A fitted model's guesses.

| Compound | Functional | Remark | Estimated band gap energy by the Tauc method [eV] |
|---|---|---|---|
| amorphous Ti34Si28P22Ca16 oxide | ML-r²SCAN with HSE06's shift | a learned potential made the glass; this method failed a lab check | 4.48 |
| amorphous Si22Ge59Se19 | ML-r²SCAN with HSE06's shift | a learned potential made the glass; this method failed a lab check | 0.74 |
| non-crystalline Al-Zn-Hf-O (cation ratio Al:Zn:Hf = 39:33:28) | ML-r²SCAN with HSE06's shift | a learned potential made the glass; this method failed a lab check | 4.66 |
| non-crystalline Si-Mg-Y-B-O (cation ratio Si:Mg:Y:B = 66:22:9:3) | ML-r²SCAN with HSE06's shift | a learned potential made the glass; this method failed a lab check | 6.55 |
| amorphous Si85Fe8Ti7 oxide | ML-r²SCAN with HSE06's shift | a learned potential made the glass; this method failed a lab check | 5.07 |
| amorphous Mg57B28Al15 oxide | ML-r²SCAN with HSE06's shift | a learned potential made the glass; this method failed a lab check | 5.40 |
| non-crystalline Si$_{26.4}$Al$_{9.8}$O$_{56.8}$N$_{7}$ | ML-r²SCAN with HSE06's shift | a learned potential made the glass; this method failed a lab check | 6.19 |
| non-crystalline Hf-Al-Ti-O (cation ratio Hf:Al:Ti = 80:13:7) | ML-r²SCAN with HSE06's shift | a learned potential made the glass; this method failed a lab check | 4.47 |
| non-crystalline Al$_{19.6}$Si$_{13.5}$Y$_{5.3}$B$_{2.5}$O$_{41.4}$N$_{17.7}$ | ML-r²SCAN with HSE06's shift | a learned potential made the glass; this method failed a lab check | 5.02 |
| non-crystalline Si-Ba-Al-O (cation ratio Si:Ba:Al = 63:29:8) | ML-r²SCAN with HSE06's shift | a learned potential made the glass; this method failed a lab check | 6.24 |
| non-crystalline Te$_{27.9}$Si$_{6.5}$O$_{59}$N$_{6.6}$ | ML-r²SCAN with HSE06's shift | a learned potential made the glass; this method failed a lab check | 3.44 |
| non-crystalline Al$_{41.6}$Si$_{2.2}$O$_{34.8}$N$_{21.3}$ | ML-r²SCAN with HSE06's shift | a learned potential made the glass; this method failed a lab check | 4.47 |
| non-crystalline Ag-Si-Se-Ge (31 at.% Si, 17 at.% Se and 9 at.% Ge, balance Ag) | ML-r²SCAN with HSE06's shift | a learned potential made the glass; this method failed a lab check | 0.78 |
| non-crystalline Ti-Ta-Bi-Nb-O (cation ratio Ti:Ta:Bi:Nb = 49:22:19:10) | ML-r²SCAN with HSE06's shift | a learned potential made the glass; this method failed a lab check | 3.94 |
| amorphous Al43Ag34Ti23 oxynitride with 11% N | ML-r²SCAN with HSE06's shift | a learned potential made the glass; this method failed a lab check | 3.52 |
| non-crystalline Ti-Zn-Al-O (cation ratio Ti:Zn:Al = 51:37:12) | ML-r²SCAN with HSE06's shift | a learned potential made the glass; this method failed a lab check | 4.13 |
| non-crystalline As-Ti (34 at.% Ti, balance As) | ML-r²SCAN with HSE06's shift | a learned potential made the glass; this method failed a lab check | 1.95 |
| amorphous La30S70 | ML-r²SCAN with HSE06's shift | a learned potential made the glass; this method failed a lab check | 2.79 |
| non-crystalline Si-P-Nb-O (cation ratio Si:P:Nb = 72:20:8) | ML-r²SCAN with HSE06's shift | a learned potential made the glass; this method failed a lab check | 4.98 |
| non-crystalline S-Ge-Ta-Se (20 at.% Ge, 20 at.% Ta and 9 at.% Se, balance S) | ML-r²SCAN with HSE06's shift | a learned potential made the glass; this method failed a lab check | 1.83 |
| non-crystalline Ge-Te-As (41 at.% Te and 17 at.% As, balance Ge) | ML-r²SCAN with HSE06's shift | a learned potential made the glass; this method failed a lab check | 0.41 |
| amorphous Si81Y13Mg6 oxynitride with 50% N | ML-r²SCAN with HSE06's shift | a learned potential made the glass; this method failed a lab check | 4.82 |
| non-crystalline Si-P-K-O (cation ratio Si:P:K = 37:33:30) | ML-r²SCAN with HSE06's shift | a learned potential made the glass; this method failed a lab check | 6.83 |
| amorphous Si59Te20W21 oxide | ML-r²SCAN with HSE06's shift | a learned potential made the glass; this method failed a lab check | 4.12 |